# Approximate values from a learned model for possibly hypothetical materials

We ran ML-r²SCAN on tetragonal Y9CaCN8 in P4/mmm and found that its shear modulus is 120 GPa.

When hafnium titanium tungsten oxynitride glass (Hf0.48Ti0.3W0.22O1.204N0.677) is calculated with ML-r2SCAN+rVV10 (remark: a learned potential made the glass), the formation energy is -2.6 eV/atom.

We ran ML-r2SCAN+rVV10 on monoclinic Sc4C2Cl5 in C2/m and found that its predicted band gap is 0.0 eV.

We ran ML-r²SCAN on cubic Bi3Co4FeAc8O24 in Fm-3m and found that its bulk modulus is 162 GPa.

We ran ML-r2SCAN+rVV10 with HSE06 band edges on I41/a SrWO4 (001) deposited on I41/amd TiO2 (112) and found that its valence offset (film less substrate) is -0.9 eV.

We ran ML-r2SCAN+D3 on Se0.71As0.11Si0.1Ge0.08 glass (remark: a learned potential made the glass) and found that its formation energy is -0.2 eV/atom.

When the neutral Os vacancy (VOs) in hexagonal OsTiP in P-62m (under osmium-rich conditions) is calculated with ML-r²SCAN, the formation energy is 0.4 eV.

When the orthorhombic Al2CuZr(010) surface in Cmcm is calculated with ML-r²SCAN, the work function is 4.2 eV.

When the rock salt-type HfC (001)/Ta (110) interface is calculated with ML-r2SCAN+rVV10 (remark: this method failed a lab check), the work of separation is 3.5 J/m².

When the tetragonal LaSeF(111) surface in P4/nmm (from the bulk band edges) is calculated with ML-HSE, the ionization energy is 5.1 eV.

We ran ML-r2SCAN+rVV10 on Sc(H2PO4)3 in R3c and found that its bulk modulus is 32 GPa.

When K on Lu's site in KLuMg6Se2S6 in P-3m1 is calculated with ML-r2SCAN with HSE06 band edges (remark: further charges may be stable), the transition level above valence band (+1/0) is 0.4 eV.

We ran ML-r2SCAN+rVV10 on the rhombohedral MoB2-type MoB2 (10−14)/Zr (0001) interface (remark: this method failed a lab check) and found that its work of separation is 4.6 J/m².

We ran ML-r2SCAN+rVV10 on tetragonal In5RbTe4O4 in P-42m (remark: without LO-TO splitting) and found that its highest zone-center phonon frequency is 579 cm-1.

We ran ML-r²SCAN on orthorhombic Ga7In2LaGe3 in Cmmm and found that its shear modulus is 17 GPa.

When the interface of NaSbO3 with PbTi0.75Sn0.25O3, pseudomorphic on KTaO3(001) is calculated with an ML model of a dielectric-dependent hybrid + SOC (remark: this method failed a lab check), the electron barrier from the first layer into the second is 1.3 eV.